Learned estimates of DFT results for real and hypothetical materials (not first-principles results)

Crystal & Symmetry & Theory & Vibrational free energy (298 K) [meV/atom] \\
\hline
Ca$_4$Tb$_3$NdY$_4$Se$_{16}$ & P2/m & ML-r2SCAN+rVV10 & -37 \\
BiSe2 & P-6m2 & ML-r2SCAN+rVV10 & -63 \\